NbTi₅N₃ (310) in No. 31 / ML-r2SCAN meta-GGA / surface energy 2.49 J/m2
ScHfNi₂ (111) in No. 225 / ML-r2SCAN meta-GGA / surface energy 1.81 J/m2
ordered Mg₀.₅Cd₀.₅In (103) in No. 123 / ML-r2SCAN+rVV10 / surface energy 0.64 J/m2
TaAuBe (100) in No. 62 / ML-r2SCAN meta-GGA / surface energy 2.39 J/m2
Co₁₀Ti₃O₁₆ (011̄5) in No. 166 / ML-r2SCAN meta-GGA / surface energy 1.24 J/m2
LiGe₄Au₄S₄ (111) in No. 216 / ML-r2SCAN meta-GGA / surface energy 0.30 J/m2
Eu₂Mn(BO₃)₂ (201̄) in No. 12 / ML-r2SCAN meta-GGA / surface energy 0.75 J/m2
BaSr₄In₃ (100) in No. 65 / ML-r2SCAN meta-GGA / surface energy 0.50 J/m2